According to ML-DFT-r2SCAN, amorphous Ge96La4 oxynitride with 8% N (remark: a learned potential made the glass) has a predicted gap with tail states of 3.1 eV.

At the ML-DFT-r2SCAN level, Mg3Si2As4(100) surface [C2/c] shows a surface energy of 0.6 J/m2.

According to ML-DFT-r2SCAN, PdAs2 deposited on GaN(10-10) has an interface energy of 1.9 J/m².

According to ML-r2SCAN+rVV10, 1L-α-In2Se3 (octahedral In down) in contact with TaSe2 has a unrelaxed work of separation of 0.2 J/m².

According to ML-r2SCAN with HSE06 band edges, Rh2Sn deposited on SiGe(001) (remark: this method failed a lab check) has an electron barrier of 0.8 eV.

According to ML-r2SCAN+rVV10, Pnma SrTa2O6(001) on F-43m AlSb(110), fit 2 (remark: this method failed a lab check) has a work of separation of 0.7 J/m².

According to ML-DFT-r2SCAN, the (010) surface of Hf3Sn6Ru3S4O20 [Pc] has a surface energy of 1.0 J/m2.

According to ML-DFT-r2SCAN, a neutral N vacancy in Ca3Si4RhC4N7 [P-1] (N-rich growth conditions) has a formation energy of 3.7 eV.